Q: What does ML-r²SCAN give for tetragonal IrCuNi4As (P4/mmm)?
A: The absorption of a small sphere in water (700 to 1350 nm) is 3.8 μm²/μm³.

Task: estimate the ML-r²SCAN result for SrMg3Ru (Pm-3m).
Answer: absorption of a small sphere in water (700 to 1350 nm) 13 μm²/μm³

Q: What does ML-r²SCAN give for tetragonal V2Ta4Zr2La5Si7 (I4mm)?
A: The absorption of a small sphere in water (700 to 1350 nm) is 5.0 μm²/μm³.

Task: estimate the ML-r²SCAN result for hexagonal Rh9Ni2Sr (P6/mmm).
Answer: absorption of a small sphere in water (700 to 1350 nm) 2.5 μm²/μm³